Rough figures, taken from calculations and perturbed at random.

For vacancy-mediated magnesium diffusion on the tin sublattice in SnO2 (P4_2/mnm, #136, rutile, charge state -6) (remark: r2SCAN's barrier changed by -0.51 eV from the smaller supercell to the larger, so it may not be converged in the cell's size; The guest and the vacancy have formal charges of one sign, so they may repel, and be kept together only by the definition; In r2SCAN a form with the empty site further from the guest, or the host further rearranged, lies up to 1.0 eV below the lowest compact form; In r2SCAN, at the lowest form, a mostly filled level lies 0.35 eV above the host's conduction edge, so with that method's gap the defect may not hold this charge there), the migration barrier for 3D diffusion at the approximate DFT (r2SCAN) level of theory is 1.88 eV.
For the E_seg,min for Pt with Hg in solid solution (500 K), the approximate DFT (r2SCAN) value is about -0.69 eV.
When Sn_i diffusion in LaAlO3 (R-3c, #167, rhombohedral, charge state 0) (remark: r2SCAN's barrier changed by -0.60 eV from the smaller supercell to the larger, so it may not be converged in the cell's size) is treated with approximate hybrid DFT (HSE06), the migration barrier for 3D diffusion is about 1.4 eV.
For P42/mnm IrO2(110) on P4/mmm K2PdCl4(001) (remark: this method failed a lab check: a barrier's change between two metals on one substrate), approximate r2SCAN+rVV10 with HSE06 band edges gives the barrier height ΦBp as 0.9 eV.
Going by approximate hybrid DFT (HSE06), the E_bind (n-type limit, EF = Ec, positive = bound) for the complex formed by an interstitial oxygen atom and gallium replacing silicon in zinc-blende SiGe (an ordered alloy) should be 0.29 eV.
Next is a vertical molybdenum ditelluride/zirconium trisulfide heterostructure of monolayers, where approximate r2SCAN+rVV10 with HSE06 band edges puts the band offset CBM(MoTe2) − CBM(ZrS3) at 0.8 eV.
The approximate r2SCAN+rVV10 data give the interface separation energy for copper(111) in contact with thorium dioxide (111) (remark: this method failed a lab check: a work of adhesion's change between two substrates) as 1.3 J/m².
Approximate dielectric-dependent hybrid + spin-orbit coupling puts the band offset VBM(β-Al0.25Ga1.75O3) − VBM(β-Al0.75Ga1.25O3) for the β-(AlxGa1−x)2O3 (x = 0.125)/β-(AlxGa1−x)2O3 (x = 0.375) heterojunction, coherently strained to (−201)-oriented β-Ga2O3 (remark: this method failed a lab check: barrier for holes) at about 0.10 eV.
Result for Sn in place of Ge or Si at the interface of Si0.5Ge0.5 on Si(110) (1.19×10¹⁴ per cm²) (remark: the alloy is an ordered stand-in), approximate DFT (r2SCAN) level, ΔE for impurity transfer (bulk Si → bulk Si0.5Ge0.5): about -0.04 eV.
Note on the complex formed by yttrium replacing zirconium and nitrogen replacing oxygen in ZrSiO4 (I4_1/amd, #141) (remark: the host may rearrange around N_O–Y_Zr(+1)): (+/0) CTL above the VBM with approximate hybrid DFT (HSE06) is about 1.6 eV.
For the metastable (−/2−) CTL below the CBM for the complex formed by fluorine replacing oxygen and fluorine replacing oxygen in alpha-quartz SiO2, the approximate hybrid DFT (HSE06) value is 0.94 eV.
